These calculated values have been blurred a little, so none is exact

approximate HSE06 predicts that B at a C site beside As at a Si site in 4H-SiC (P63mc) has a binding energy (positive if they attract) (between neutral defects) of 4.08 eV.
approximate HSE06 gives In at a site normally held by Hf with substitutional In on the Hf site as its nearest neighbour in monoclinic HfO2 (P21/c) a transition level below conduction band (0/-2) of 4.19 eV.